ML estimates for real and hypothetical materials.

ML-DFT-r2SCAN predicts that CaIrMg (P4mm, no. 99) has an estimated electronic band gap of 0.00 eV.

ML-DFT-HSE06 predicts that CHP5O2 (P21) has an estimated electronic band gap of 2.83 eV.

ML-DFT-HSE06 gives F on S's site in AgPS (Pnma) (remark: further charges may be stable) an ε(0/+) − Ev of 0.48 eV.

ML-DFT-r2SCAN gives ScRhO3 (R-3) a heat of formation of -2.34 eV atom⁻¹.

ML-DFT-r2SCAN predicts that Lu deposited on amorphous HfSiO4 (remark: a learned potential made the glass) has a rigid work of separation of 3.72 J/m2.

ML-DFT-r2SCAN predicts that Cs6PdSn2 (R-3m, no. 166) has an electron-phonon resistivity at 300 K of 127 μΩ cm.

ML-DFT-r2SCAN predicts that amorphous Ni0.13Fe0.04P0.83 (remark: a learned potential made the glass) has a density of 3.80 g/cm^3.

ML-DFT-r2SCAN gives Ba4Ca2O18Pt3Zn3 (C2, no. 5) (remark: without LO-TO splitting) a highest Γ-point phonon frequency of 694 cm^-1.